Estimated by a model fitted to DFT

We ran ML-HSE06 on the nearest-neighbour pair of Ti occupying one Hf site and substitutional Te on the O site in m-HfO2 (remark: shallow levels aren't counted) and found that its ε(0/-1) above the valence band maximum is 3.89 eV.

When the first-neighbour pair formed by interstitial Be and the Ti_Zr substitutional defect in monoclinic ZrO2 is calculated with ML-estimated HSE06 (remark: shallow levels aren't counted), the E(+1/0) − E_VBM is 4.46 eV.

We ran estimated HSE06 on Pt at a site normally held by Si in the first coordination shell of the S-on-Si substitution in 4H-SiC (remark: shallow levels aren't counted) and found that its thermodynamic charge transition level (0/-1) from the valence band is 2.33 eV.

We ran surrogate HSE06 on Se on Si's site next to Ti on Si's site in silicon (remark: shallow levels aren't counted) and found that its location of ε(+2/+1) above the valence band edge is 0.49 eV.